Task: estimate the ML-r²SCAN+rVV10 result for BeAl2Sn2P4 (P21/m).
Answer: estimated band gap 0.0 eV

Task: estimate the ML-r²SCAN+rVV10 result for F-43m GaSb(110) on R-3 NiTiO3(0001) (remark: this method failed a lab check).
Answer: work of separation 0.6 J/m²

Task: estimate the ML-r²SCAN+U result for the (001) surface plane of Sm8YCr7O24 (P-1) (remark: 4f levels left out).
Answer: ionization energy 4.3 eV

Q: What does ML-r²SCAN+rVV10 give for ilmenite-type MgTiO3 (10−14) covered by Ca (111) (remark: this method failed a lab check)?
A: The work of separation is 1.5 J/m².

Task: estimate the ML-r²SCAN with hybrid band edges result for amorphous Ta0.9Sc0.1O2.06N0.23 on top of Ge (remark: a learned potential made the glass; this method failed a lab check).
Answer: electron barrier 1.5 eV

Q: What does ML-r²SCAN+rVV10 with HSE06 band edges give for Mg vacancy in MgHg2ZnTe4 (I-4) (in the growth that favours it most) (remark: further charges may be stable)?
A: The formation energy with Fermi level in mid gap is 0.9 eV.

Task: estimate the ML-r²SCAN on a learned potential's paths result for Si vacancy (Vac_Si) diffusion in K6ZnSi3O10 (P-1) (ion charge: 2, path: the easiest).
Answer: migration barrier 1.8 eV

Task: estimate the ML-r²SCAN with HSE06's shift result for amorphous Si87Y9Zr4 oxynitride with 44% N (remark: a learned potential made the glass; this method failed a lab check).
Answer: estimated Tauc gap 4.2 eV